Crystal & Space group & Theory & Result \\
\hline
InCuMnSe2 & I4 & ML-r2SCAN meta-GGA & net spin moment 0.00 Bohr magnetons per atom \\
Ca$_{2}$Mg$_{2}$Sb$_{4}$Pd$_{6}$Rh & Cmcm & ML-r2SCAN meta-GGA & electrical resistivity times electron mean free path (ρ·λ) for transport along the best axis 16 ×10⁻¹⁶ Ω m² \\